Neither calculated nor measured, every value below is a machine-learned model's estimate of what the named method would find. Some random noise has been added.

The ML-predicted DFT-r2SCAN value of the work of adhesion (energy per area to part the interface into relaxed surfaces, leaving the impurity where the energy is lower) for TiN(001) in contact with MgO(110) across an interface containing a sheet density of 6.7e14 silicon atoms per cm² (remark: not checked against measurements) is 0.91 J/m2.
ML-predicted DFT-HSE06 predicts the Eb for neutral defects (energy released on pairing) for the Re–O complex (Re_Ge–O_Ge) in Ge to be about 2.2 eV.
The entry for an extra nitrogen atom between lattice sites sitting between the amorphous HfO$_2$ film and the Ge(001) surface (remark: an idealized interface; a learned potential made the glass) records the ML-predicted DFT-r2SCAN segregation energy per dopant atom as -0.9 eV.
Using ML-predicted DFT-HSE06, we find that the binding energy E_b (neutral pair from neutral constituents, energy cost of separating the pair) for an interstitial scandium atom complexed with an interstitial lithium atom (Scᵢ–Liᵢ) in quartz-type germanium oxide is 0.24 eV.
For a substitutional phosphorus impurity adjacent to a substitutional nickel impurity in diamond-cubic Ge (Fd-3m), we find the ML-predicted DFT-HSE06 binding energy of the complex for neutral pair from neutral constituents (positive means attraction) to be 1.92 eV.
ML-predicted DFT-HSE06 puts the binding energy of the added interstitial for the vacancy-centred S3V cluster in diamond cubic Si (Fd-3m) with an extra zirconium atom between lattice sites attached (remark: all defects neutral) at 3.01 eV.
As for a single tin atom replacing Si placed at the Ag$_3$Sb (relaxed from COD 1510041)-on-Si(111) interface (remark: an idealized interface), the segregation energy (negative when the best interface site is more stable than a site inside the semiconductor) with ML-predicted DFT-r2SCAN comes out at -0.5 eV.
Property: complex binding energy (positive = bound) for neutral pair from neutral constituents; system: the Niᵢ–Cu_Si complex in zinc-blende Si₀.₅Ge₀.₅ (F4̄3m, ordered alloy); ML-predicted DFT-HSE06 value: 1.6 eV.
System: Ru(0001) bonded to LiF(001) with silicon at an areal density of 6.9 nm^-2 in between (remark: not checked against measurements); functional: ML-predicted DFT-r2SCAN; relaxed film-substrate work of separation: about 0.1 J/m2.
The total binding energy (fully separated minus clustered, neutral charge states throughout) obtained with ML-predicted DFT-HSE06 for a vacancy with three Zn and one Sb on neighbouring lattice sites in diamond cubic Si is about 7.4 eV.
